At the ML-DFT-r2SCAN level, the (211) surface of K3VS4 (space group Pnma) shows a valence band maximum below the vacuum level of 4.6 eV.

According to ML-DFT-PBEsol, the trigonal Ho2Ge3Rh (01-11) surface (space group P3) has a surface energy of 1.1 J m-2.

At the ML-DFT-r2SCAN level, the monoclinic copper tin tantalum telluride Cu2SnTaTe5 (010) surface (space group P2/c) shows a workfunction of 4.8 eV.

According to an ML model of a dielectric-dependent hybrid + SOC, the LaLuO3–CaHfxSn1−xO3 (x = 0.25) heterointerface, (001) orientation, at the in-plane lattice constant of PbSnO3 (remark: this method failed a lab check) has a valence band discontinuity ΔEv (positive if higher in the first layer) of 1.0 eV.

At the ML-r²SCAN with hybrid band edges level, GaN covered by Ti0.8Ra0.2O1.8 (remark: a learned potential made the glass; this method failed a lab check) shows a conduction band offset (insulator minus the semiconductor) of 1.0 eV.

At the ML-DFT-r2SCAN level, orthorhombic intermetallic LaFeAl4 (space group Pmma) shows a compression modulus of 82 GPa.

At the ML-r²SCAN+rVV10 level, TePtS2 (space group C2/m) shows a predicted E_gap of 0.0 eV.

According to ML-DFT-r2SCAN, a crystalline RhTa/HfO2 stack, with 4.5 O/nm² at the interface (remark: a learned potential made the glass; this method failed a lab check) has an effective workfunction Φ_eff of 4.4 eV.

At the ML-HSE06 + SOC level, AlAs0.625Sb0.375/InAs0.6875P0.3125 on InP(001) (remark: this method failed a lab check) shows a conduction band discontinuity ΔEc (positive if higher in the second layer) of -0.8 eV.

According to ML-r²SCAN+rVV10, Pm-3m MgAu(100) on R-3m HgIn(10-14) (remark: this method failed a lab check) has a work of separation (WoS) of 1.7 J m-2.

According to ML-r²SCAN+rVV10 with HSE06 band edges, Ni(001) on CaTiO3(100) (orthorhombic perovskite structure) has an n-type Schottky barrier of 0.2 eV.

According to ML-DFT-HSE06, tetragonal palladium bismuth selenide Pd5BiSe2 (space group I4/mmm) has a predicted E_gap of 0.0 eV.